Values estimated by a neural network for real and hypothetical materials (not simulated directly)

Formula & Symmetry & System & Theory & Close anti-site pair energy [eV] \\
\hline
C14 Ni$_3$SiW$_2$ & - & Ni/W site exchange, charge: 0 & ML-DFT-r2SCAN & 1.99 \\
Cu$_2$RhSc$_9$ & P4/mmm & Sc/Rh site exchange, charge: 0 & ML-DFT-r2SCAN & 1.27 \\
La2Pd4Cu3 & C2/m & Pd and Cu on each other's sites, charge: 0 & ML-DFT-r2SCAN & 0.30 \\
CoSiTi & P2$_1$/m & Ti/Si site exchange, charge: 0 & ML-DFT-r2SCAN & 2.75 \\
AgBaP & P6$_3$/mmc & Ag/P site exchange, charge: 0 & ML-r2SCAN+rVV10 & 2.26 \\
GePo$_3$Si & P$\bar{3}$1m & Ge/Po site exchange, charge: 0 & ML-r2SCAN+rVV10 & 0.71 \\
CaZn7O8 & Cm & Ca and Zn on each other's sites, charge: 0 & ML-DFT-r2SCAN & -0.06 \\
Cu$_2$HfNi$_4$P$_5$Sr & C2/m & Ni/Sr site exchange, charge: 0 & ML-DFT-r2SCAN & 4.14 \\
BiFe$_2$Nb$_2$Sb & R32 & Nb/Fe site exchange, charge: 0 & ML-r2SCAN+rVV10 & 1.20 \\
RhSi$_3$Zr$_3$ & Pnma & Rh/Si site exchange, charge: 0 & ML-DFT-r2SCAN & 1.74 \\
Bi$_4$CrSe$_3$ & I4/mmm & Cr/Bi site exchange, charge: 0 & ML-DFT-r2SCAN & 1.32 \\
Ge$_5$Ni$_3$Y$_2$ & Ibam & Ni/Ge site exchange, charge: 0 & ML-DFT-r2SCAN & 1.22 \\
H2SeO4 & P212121 & Se and H on each other's sites, charge: 0 & ML-DFT-r2SCAN & 2.59 \\
RuSn & P63/mmc & Ru and Sn on each other's sites, charge: 0 & ML-DFT-r2SCAN & 2.36 \\
BaLuCo4O7 & Cc & Co and Ba on each other's sites, charge: 0 & ML-DFT-r2SCAN & 3.12 \\
AuSn3 & I-42m & Sn and Au on each other's sites, charge: 0 & ML-r2SCAN+rVV10 & 0.82 \\
CoOsRe$_3$ & Amm2 & Os/Co site exchange, charge: 0 & ML-DFT-r2SCAN & -0.11 \\
AsIr$_2$ & Pnma & Ir/As site exchange, charge: 0 & ML-DFT-r2SCAN & 2.20 \\
AuInSc & P$\bar{6}$2c & Sc/Au site exchange, charge: 0 & ML-DFT-r2SCAN & 2.32 \\
Sr3Sc2O6 & I4/mmm & Sc and Sr on each other's sites, charge: 0 & ML-DFT-r2SCAN & 2.32 \\
CdCuGeLiS$_2$Se$_2$ & Pmn2$_1$ & Li/Ge site exchange, charge: 0 & ML-r2SCAN+rVV10 & 1.96 \\
LiNpS$_3$Tl & Cmcm & S/Np site exchange, charge: 0 & ML-r2SCAN+rVV10 & 6.29 \\
Cu$_2$Ti & P6$_2$22 & Cu/Ti site exchange, charge: 0 & ML-DFT-r2SCAN & 1.23 \\
AlFePt & I4/mmm & Pt/Fe site exchange, charge: 0 & ML-DFT-r2SCAN & 0.75 \\